Rough figures, taken from calculations and perturbed at random

approximate HSE06 gives Pt_int in the +2 charge state in HfZrO4 in Pc (ordered ferroelectric) an activation energy for migration (along [1 0 0]) of 2.35 eV.
approximate r2SCAN gives F substituting O and migrating via a O vacancy, q = +3 in BeO in P63mc (wurtzite) (remark: The guest and the vacancy have formal charges of one sign, so they may repel, and be kept together only by the definition) a migration enthalpy (within the (0 0 1) plane) of 2.83 eV.